Surrogate-model predictions

With ML-estimated r²SCAN+rVV10, we obtain for NbAu2 (10-10) deposited on Mo5Si3 (110) a work per unit area to separate the interface into two free surfaces of 4.49 J/m^2.

With ML-estimated r²SCAN+rVV10, we obtain for Fm-3m Co(111) on P63/mmc Ru2B3(10-10) a work per unit area to separate the interface into two free surfaces of 4.46 J/m^2.

Calculations on Sm (0001) deposited on Ti3SiC2 (0001) with ML-estimated r²SCAN+rVV10 yield a work per unit area to separate the interface into two free surfaces of 3.51 J/m^2.

With ML-estimated r²SCAN+rVV10, we obtain for I4/mcm Mo5Si3(101) on Pm-3m ScPd3(111) a work per unit area to separate the interface into two free surfaces of 3.73 J/m^2.